Surrogate-model predictions

P63/mmc Be(0001)/P-3m1 MgAl2C2(0001) interface | surrogate r2SCAN+rVV10 (remark: this method failed a lab check: work of separation) | interfacial work of separation 1.56 J m⁻²
Pmmn RuB2(100)/P63mc CdS(10-10) interface | surrogate r2SCAN+rVV10 (remark: this method failed a lab check: work of separation) | interfacial work of separation 1.42 J m⁻²
P-31m Ta2N(10-10)/P63/mmc Hf(10-10) interface | surrogate r2SCAN+rVV10 | interfacial work of separation 4.27 J m⁻²
Ir(111)–NaF(110) (rock salt structure) interface | surrogate r2SCAN+rVV10 (remark: this method failed a lab check: a work of adhesion's change between two substrates) | interfacial work of separation 0.6 J m⁻²
NiAl(110)–MoC(10−11) (tungsten carbide structure) interface | surrogate r2SCAN+rVV10 (remark: this method has passed no lab check, and failed one on pairs that react) | interfacial work of separation 3.18 J m⁻²
P21 Te2O5(001) on Cmc21 Al4CO4(110) | surrogate r2SCAN+rVV10 | interfacial work of separation 1.4 J m⁻²
P-3m1 Sc2C(0001) on Fd-3m YNi2(111) | surrogate r2SCAN+rVV10 | interfacial work of separation 2.54 J m⁻²
Fd-3m PrPt2(100)/I4/mmm Pt2Si(112) interface | surrogate r2SCAN+rVV10 | interfacial work of separation 3.38 J m⁻²
R-3m RbHoO2(0001)/I4/mcm TlInTe2(110) interface | surrogate r2SCAN+rVV10 | interfacial work of separation 0.39 J m⁻²
Pm-3m ZrRu(111) on Amm2 BaTiO3(010) | surrogate r2SCAN+rVV10 (remark: this method failed a lab check: work of separation) | interfacial work of separation 2.12 J m⁻²
Fddd TiSi2(111)/Pnnm InS(010) interface | surrogate r2SCAN+rVV10 (remark: this method failed a lab check: work of separation) | interfacial work of separation 1.26 J m⁻²
P-3m1 BaMg2As2(0001)/Fm-3m CaTe(100) interface | surrogate r2SCAN+rVV10 | interfacial work of separation 0.49 J m⁻²
Pnma Pt2Ge3(201)/Cmcm Zr3AlN(021) interface | surrogate r2SCAN+rVV10 | interfacial work of separation 3.63 J m⁻²
Pm-3n V3Sb(100) on Fm-3m SrSe(100) | surrogate r2SCAN+rVV10 (remark: this method failed a lab check: work of separation) | interfacial work of separation 1.01 J m⁻²
P63mc CdSe(11-20)/R-3m RbTmO2(10-14) interface | surrogate r2SCAN+rVV10 | interfacial work of separation 0.59 J m⁻²
Pm-3m Sc3InN(100)/P6/mmm ThIr5(0001) interface | surrogate r2SCAN+rVV10 | interfacial work of separation 4.67 J m⁻²
Ce(001)–S-ended Ti2SC(0001) (211 MAX structure) interface | surrogate r2SCAN+rVV10 (remark: this method has passed no lab check, and failed one on pairs that react) | interfacial work of separation 3.21 J m⁻²
Pm-3m YbPd(111)/Fddd TiSi2(001) interface | surrogate r2SCAN+rVV10 | interfacial work of separation 3.13 J m⁻²
R32 Ni3S2(10-11)/I-42d CuInS2(110) interface | surrogate r2SCAN+rVV10 (remark: this method failed a lab check: work of separation) | interfacial work of separation 0.69 J m⁻²
CuPd(110)–ZnTiO3(0001) (ilmenite structure) interface | surrogate r2SCAN+rVV10 (remark: this method failed a lab check: a work of adhesion's change between two substrates) | interfacial work of separation 1.23 J m⁻²
Pm-3m YZn(110)/Pbcn W2C(010) interface | surrogate r2SCAN+rVV10 | interfacial work of separation 4.01 J m⁻²
I4/mmm HfH2(101) on I4/mcm Ni2B(110) | surrogate r2SCAN+rVV10 | interfacial work of separation 3.46 J m⁻²
R-3m CaGa2As2(10-14)/P4mm BaTiO3(100) interface | surrogate r2SCAN+rVV10 | interfacial work of separation 1.21 J m⁻²
P63/mmc Pr(0001)/Fd-3m HfMo2(100) interface | surrogate r2SCAN+rVV10 | interfacial work of separation 3.08 J m⁻²
P42/mnm Ti2N(210)/Fm-3m YP(100) interface | surrogate r2SCAN+rVV10 | interfacial work of separation 2.17 J m⁻²
P-3m1 Ta2C(0001) on Pmn21 Cu2MgSiSe4(110) | surrogate r2SCAN+rVV10 (remark: this method failed a lab check: work of separation) | interfacial work of separation 2.32 J m⁻²
Fm-3m ScSe(100) on P63/mmc Hf(0001) | surrogate r2SCAN+rVV10 | interfacial work of separation 2.14 J m⁻²
Pm-3m NbIr3(100) on Imma Zn2SnO4(001) [spinel (100)] | surrogate r2SCAN+rVV10 (remark: this method failed a lab check: work of separation) | interfacial work of separation 2.63 J m⁻²
P-6m2 MoP(10-11)/Fm-3m Ar(110) interface | surrogate r2SCAN+rVV10 (remark: this method failed a lab check: work of separation) | interfacial work of separation 0.25 J m⁻²
Cmcm Y3Ge4(001)/Pm-3m TiRe(111) interface | surrogate r2SCAN+rVV10 | interfacial work of separation 3.76 J m⁻²
R-3m As(0001)/Cmcm YGe(010) interface | surrogate r2SCAN+rVV10 | interfacial work of separation 1.25 J m⁻²
I4/mcm Ta2Si(112)/Pnma PdSi(101) interface | surrogate r2SCAN+rVV10 | interfacial work of separation 3.69 J m⁻²